Rough figures, taken from calculations and perturbed at random

wurtzite AlN in P63mc, O–vacancy defect pair (O(N)–V(N)) | approximate HSE06 hybrid DFT | binding energy (positive if they attract) (O_N(0) + v_N(-1) → O_N–v_N(-1)) 1.69 eV
θ-Al2O3, migration of the Ta interstitial, 2+ charge state, unpaired electrons: 1 | approximate HSE06 hybrid DFT | migration barrier (along [0 0 1]) 1.89 eV
monoclinic ZrO2 in P21/c, Cl on O's site next to Nb on Zr's site | approximate HSE06 hybrid DFT | transition level below conduction band (0/-1) 0.05 eV
cubic Y2O3, Ca–vacancy defect pair (Ca(Y)–V(Y)) | approximate HSE06 hybrid DFT (remark: Ca_Y–v_Y(-4) may not be converged) | binding energy (positive if they attract) (Ca_Y(-1) + v_Y(-3) → Ca_Y–v_Y(-4)) -1.36 eV
3C-SiC, V(Si)-mediated Sb(Si) diffusion, neutral charge state, unpaired electrons: 1 | approximate r2SCAN meta-GGA | migration barrier (in all three dimensions) 4.44 eV
alpha-quartz GeO2 in P3121, F–vacancy defect pair (F(O)–V(Ge)) | approximate HSE06 hybrid DFT (remark: F_O–v_Ge can rearrange into a lower defect; v_Ge can rearrange into a lower defect) | binding energy (positive if they attract) (between neutral defects) 4.1 eV
C in Fd-3m, interstitial H | approximate HSE06 hybrid DFT | transition level above valence band (0/-1) 3.26 eV
polar orthorhombic HfO2 in Pca21, La–N defect pair (La(Hf)–N(O)) | approximate HSE06 hybrid DFT | binding energy (positive if they attract) (La_Hf(-1) + N_O(+1) → La_Hf–N_O(0)) 0.69 eV